A machine-learned model estimated all of the following values to approximate the stated functional; they are not calculations or measurements. Some random noise has been added.

The estimated HSE06 result for the binding energy (drop in energy from two distant neutral defects to one neutral pair) of a pair of adjacent defects in crystalline InGaZnO4, with Ga and Zn ordered in rows comprising one N atom in place of a host O atom and an extra O atom between lattice sites is 1.3 eV.
For reference, the estimated HSE06 pair binding energy for the first-neighbour pair formed by the Nb-on-Al substitution and a single Si atom replacing O in α-Al2O3 (remark: all defects neutral) is about 5.12 eV.
System: interstitial Fe paired with an extra C atom between lattice sites at nearest-neighbour distance in zinc-blende ZnSe; functional: estimated HSE06; neutral-pair binding energy (positive when the pair is more stable than its separate neutral parts): 4.0 eV.
The binding energy (neutral pair relative to its separate neutral parts, positive if bound) that estimated HSE06 assigns to an added F atom on top of the layer directly beside the W adatom in monolayer MoTe2 is about 0.9 eV.
